Neural-network predictions for possibly hypothetical materials (not first-principles results):

amorphous ZnSiZrGaOx (Zn:Si:Zr:Ga = 58:30:8:4) | ML-r2SCAN+rVV10 (remark: a learned potential made the glass) | density ρ: 4.4 g/cm3
amorphous HfAlZrBaOx (Hf:Al:Zr:Ba = 43:37:15:5) | ML-r2SCAN+rVV10 (remark: a learned potential made the glass) | density ρ: 6.6 g/cm3